Formula & Method & Remark & Result \\
\hline
GaAs0.6875Sb0.3125–In0.1875Ga0.8125As heterointerface, coherently strained to (001)-oriented GaAs & ML-HSE06+SOC & this method failed a lab check & valence band lineup (GaAs0.6875Sb0.3125 measured from In0.1875Ga0.8125As) 0.39 eV \\
ZnSe–GaP heterointerface, coherently strained to (001)-oriented GaAs & ML-HSE06+SOC & this method failed a lab check & valence band lineup (ZnSe measured from GaP) -0.57 eV \\
ZnS0.4375Se0.5625/In0.0625Al0.9375As on Ge(110) & ML-HSE06+SOC & this method failed a lab check & valence band lineup (ZnS0.4375Se0.5625 measured from In0.0625Al0.9375As) -0.77 eV \\
GaN/Mg0.3125Cd0.25Zn0.4375O on Mg0.125Zn0.875O(10−10) & ML-HSE06+SOC & this method failed a lab check & valence band lineup (GaN measured from Mg0.3125Cd0.25Zn0.4375O) 0.25 eV \\
AlP–Al0.9375Ga0.0625Sb0.375P0.625 heterointerface, coherently strained to (110)-oriented GaP & ML-HSE06+SOC & this method failed a lab check & valence band lineup (AlP measured from Al0.9375Ga0.0625Sb0.375P0.625) -1.17 eV \\
Si0.625Ge0.375–Si0.75Ge0.25 heterointerface, coherently strained to (001)-oriented Si0.75Ge0.25 & ML-HSE06+SOC & this method failed a lab check & valence band lineup (Si0.625Ge0.375 measured from Si0.75Ge0.25) 0.12 eV \\
Si0.09375Ge0.90625/Si0.875Sn0.125 on Ge(110) & ML-HSE06+SOC & this method failed a lab check & valence band lineup (Si0.09375Ge0.90625 measured from Si0.875Sn0.125) 0.35 eV \\
In0.4375Ga0.5625As–GaAs0.5P0.5 heterointerface, coherently strained to (001)-oriented InP & ML-HSE06+SOC & this method failed a lab check & valence band lineup (In0.4375Ga0.5625As measured from GaAs0.5P0.5) -0.05 eV \\
Hg0.1875Mg0.8125Se/Cd0.6875Mg0.3125Te on Hg0.5Cd0.5Te(001) & ML-HSE06+SOC & this method failed a lab check & valence band lineup (Hg0.1875Mg0.8125Se measured from Cd0.6875Mg0.3125Te) -0.61 eV \\
Al0.8125Ga0.1875N/In0.1875Ga0.8125N on GaN(10−10) & ML-HSE06+SOC & this method failed a lab check & valence band lineup (Al0.8125Ga0.1875N measured from In0.1875Ga0.8125N) -0.64 eV \\
GaAs0.6875P0.3125–Si heterointerface, coherently strained to (001)-oriented Si0.75Ge0.25 & ML-HSE06+SOC & this method failed a lab check & valence band lineup (GaAs0.6875P0.3125 measured from Si) 0.26 eV \\
ZnSe0.125Te0.875–MgS0.5Se0.0625Te0.4375 heterointerface, coherently strained to (110)-oriented InAs & ML-HSE06+SOC & this method failed a lab check & valence band lineup (ZnSe0.125Te0.875 measured from MgS0.5Se0.0625Te0.4375) 0.94 eV \\
Al0.6875Ga0.3125P–Si0.59375Ge0.40625 heterointerface, coherently strained to (001)-oriented Si & ML-HSE06+SOC & this method failed a lab check & valence band lineup (Al0.6875Ga0.3125P measured from Si0.59375Ge0.40625) -0.96 eV \\
In0.25Ga0.75P–In0.125Al0.875As0.9375P0.0625 heterointerface, coherently strained to (001)-oriented GaAs0.875P0.125 & ML-HSE06+SOC & this method failed a lab check & valence band lineup (In0.25Ga0.75P measured from In0.125Al0.875As0.9375P0.0625) 0.00 eV \\
In0.375Ga0.625As–In0.125Al0.8125Ga0.0625As heterointerface, coherently strained to (110)-oriented InP & ML-HSE06+SOC & this method failed a lab check & valence band lineup (In0.375Ga0.625As measured from In0.125Al0.8125Ga0.0625As) 0.36 eV \\
InP/AlAs0.9375Sb0.0625 on CdS0.125Se0.875(001) & ML-HSE06+SOC & this method failed a lab check & valence band lineup (InP measured from AlAs0.9375Sb0.0625) -0.15 eV \\
CdTe/Zn0.3125Mg0.6875Te on CdS0.3125Te0.6875(001) & ML-HSE06+SOC & this method failed a lab check & valence band lineup (CdTe measured from Zn0.3125Mg0.6875Te) 0.56 eV \\
CdSe–MgS0.8125Se0.1875 heterointerface, coherently strained to (001)-oriented CdS & ML-HSE06+SOC & this method failed a lab check & valence band lineup (CdSe measured from MgS0.8125Se0.1875) 1.20 eV \\
In0.1875Al0.8125As/In0.75Al0.25As0.5625P0.4375 on In0.125Al0.875As(001) & ML-HSE06+SOC & this method failed a lab check & valence band lineup (In0.1875Al0.8125As measured from In0.75Al0.25As0.5625P0.4375) -0.24 eV \\
InAs/In0.1875Ga0.8125As0.125Sb0.875 on CdSe(110) & ML-HSE06+SOC & this method failed a lab check & valence band lineup (InAs measured from In0.1875Ga0.8125As0.125Sb0.875) -0.61 eV \\
ZnS0.875Se0.125–Al0.75Ga0.25P heterointerface, coherently strained to (110)-oriented Zn0.9375Cd0.0625S & ML-HSE06+SOC & this method failed a lab check & valence band lineup (ZnS0.875Se0.125 measured from Al0.75Ga0.25P) -0.72 eV \\
GaSb–AlAs0.1875Sb0.8125 heterointerface, coherently strained to (001)-oriented In0.875Ga0.125As0.8125P0.1875 & ML-HSE06+SOC & this method failed a lab check & valence band lineup (GaSb measured from AlAs0.1875Sb0.8125) 0.60 eV \\
In0.125Ga0.875As–Al0.125Ga0.875As0.8125Sb0.1875 heterointerface, coherently strained to (001)-oriented In0.8125Ga0.1875As & ML-HSE06+SOC & this method failed a lab check & valence band lineup (In0.125Ga0.875As measured from Al0.125Ga0.875As0.8125Sb0.1875) -0.06 eV \\
Si0.21875Ge0.75Sn0.03125–Al0.4375Ga0.5625As heterointerface, coherently strained to (110)-oriented Ge & ML-HSE06+SOC & this method failed a lab check & valence band lineup (Si0.21875Ge0.75Sn0.03125 measured from Al0.4375Ga0.5625As) 0.75 eV \\